Please note that all values here are machine-learned estimates of the indicated method's results, not actual calculations or measurements. Some random noise has been added.

Within the ML-predicted DFT-HSE06 approximation, the complex binding energy (sum of the two neutral formation energies minus that of the neutral pair) for substitutional Cu on the W site in the first coordination shell of the Ti_W substitutional defect in monolayer WSe$_{2}$ takes the value 0.7 eV.
For Cr at the Al position paired with an interstitial Cl atom in AlAs (aluminium arsenide), ML-predicted DFT-HSE06 gives the association energy (energy cost of separating the pair) for neutral defects as about 1.3 eV.
In the case of a vanadium atom occupying an In lattice site complexed with an Ag atom occupying an In lattice site in CuAu-I ordered In0.5Ga0.5As (ordered alloy structure), the complex binding energy (positive means attraction) for neutral pair from neutral constituents from ML-predicted DFT-HSE06 is 1.1 eV.
Our ML-predicted DFT-HSE06 estimate of the pairing energy (neutral pair from neutral constituents, isolated defects minus complex) for the complex formed by a Co interstitial and substitutional Ca on the Zn site in zinc-blende ZnS (F-43m) is 0.42 eV.
For Coᵢ–V_O in A-lanthana, the ML-predicted DFT-HSE06 binding energy (positive if they attract) (between neutral defects) is about 2.04 eV.
As for a pair made of Na replacing Si and a Cu interstitial in sinoite (Si₂N₂O), the association energy (positive = bound) for neutral pair from neutral constituents with ML-predicted DFT-HSE06 comes out at 7.5 eV.
This section concerns the palladium-rhenium pair (Pd_i–Re_Ga) in CuAu-I ordered In0.5Ga0.5As (P-4m2, compositionally ordered alloy), whose Eb (neutral defects, > 0 is attractive) in ML-predicted DFT-HSE06 is about 1.43 eV.
